Machine-learning estimates, not calculations

P-31c Ti3O(10-10) on Fddd RuAl2(001)
functional: ML-predicted r²SCAN+rVV10
remark: this method failed a lab check: work of separation
interfacial work of separation: 3 J/m²

Zr₅Al₃C(101̄0) deposited on Mo₅Si₃(110)
functional: ML-predicted r²SCAN+rVV10
interfacial work of separation: 3.5 J/m²

CoAl(110) deposited on MgTe₂(110)
functional: ML-predicted r²SCAN+rVV10
remark: this method failed a lab check: work of separation
interfacial work of separation: 1.7 J/m²

Cu₂CdSnTe₄(101) deposited on FeP₂(001)
functional: ML-predicted r²SCAN+rVV10
interfacial work of separation: 1.4 J/m²

LuNiSb(110) deposited on Lu₂Sn₂O₇(110)
functional: ML-predicted r²SCAN+rVV10
interfacial work of separation: 1.9 J/m²

ScPt₃(111) deposited on SrPd₂(111)
functional: ML-predicted r²SCAN+rVV10
interfacial work of separation: 2.9 J/m²

Hf(0001) on WC-ended W2C(110) (ζ-Fe2N structure)
functional: ML-predicted r²SCAN+rVV10
remark: this method has passed no lab check, and failed one on pairs that react
interfacial work of separation: 5.3 J/m²

Fm-3m Cs2SnCl6(111) on P-421m BaSe3(100)
functional: ML-predicted r²SCAN+rVV10
interfacial work of separation: 0.2 J/m²

TiB₂(101̄2) deposited on YF₃(010)
functional: ML-predicted r²SCAN+rVV10
remark: this method failed a lab check: work of separation
interfacial work of separation: 0.8 J/m²

Dy(0001) deposited on hexagonal CdSe(101̄0)
functional: ML-predicted r²SCAN+rVV10
remark: this method failed a lab check: work of separation
interfacial work of separation: 1.7 J/m²

CdCN₂(112̄0) deposited on perovskite CaSnO₃(001)
functional: ML-predicted r²SCAN+rVV10
interfacial work of separation: 1.3 J/m²

Y-terminated YB₂(0001)–Cr(110) interface
functional: ML-predicted r²SCAN+rVV10
remark: this method has passed no lab check, and failed one on pairs that react
interfacial work of separation: 3.1 J/m²